Estimates, from a fitted model

# ML-estimated θ_D [K]; ML-estimated formation enthalpy [eV per atom]; ML-estimated rigidity [GPa]
LaTl0.012Cu0.388Te2: 210, -1.39, 26.5
MgMnSi: 460, -0.26, 53
Yb1.4In0.6O3: 400, -3.25, 65
Fe2O6Ta9: 340, -1.48, 104
LuMg6Nb6: 330, 0.02, 42.6
Tm0.15Sm0.85: 160, -0.04, 20.1
KInH3C6F: 240, -0.19, 8.5
Ni2Pt3: 300, -0.09, 85
La3GdSb5: 220, -1.21, 32.6
LaNiPO0.95F0.05: 310, -2.14, 44.0
AlInSnTe4: 170, -0.45, 14.9
TbSnIr: 240, -0.88, 49.8
N2Pd2Sr: 350, -0.32, 62
CoFeAuRh: 290, -0.03, 62
Au4Ba2Se13: 160, -0.52, 12.4
Ag3Cu2O6Sb: 260, -0.80, 26.8
BaOs2: 150, 0.20, 33.0
CeGe12Pd4: 240, -0.36, 28.3
EuFe2As1.8P0.2: 250, -0.69, 37.2
Ca6Cr3Sb10: 220, -0.68, 25.1
I2Si3Se3: 150, -0.41, 8.0
CoYbGe: 270, -0.61, 45.4
ErScIr2: 280, -0.89, 60
Al13Ni4: 520, -0.40, 63
AgAl3Ge2Tb3: 320, -0.73, 52
Gd0.75Nb0.25: 180, -0.05, 24.2
BaGdTlTe3: 150, -1.42, 17.4
Dy0.05Pr0.95Mo2Si2C: 410, -0.50, 95
Lu0.48Sc0.52MnSi: 390, -0.65, 69
Ir2O6Rb: 300, -1.00, 56
As12Os4Y: 360, -0.40, 80
Pt0.96In0.04: 230, -0.01, 61